| formula | symmetry | case | functional | result |
|---|---|---|---|---|
| IrSc3Y3Ge2 | Amm2, No. 38 | - | ML-r²SCAN+rVV10 | formation energy from the elements -0.87 eV per atom |
| PtV2Li6O9 | Cmcm, No. 63 | - | ML-r²SCAN+U+rVV10 | shear modulus G 40.2 GPa |
| Ti11AlTe8RhN3 | Fm-3m, No. 225 | neutral Te vacancy defect, Te-rich | ML-r2SCAN meta-GGA | formation energy E_f 2.42 eV |
| TlAlB2O6 | R-3, No. 148 | (0001) facet, from the bulk band edges | ML-HSE06 hybrid DFT | VBM depth below vacuum 7.60 eV |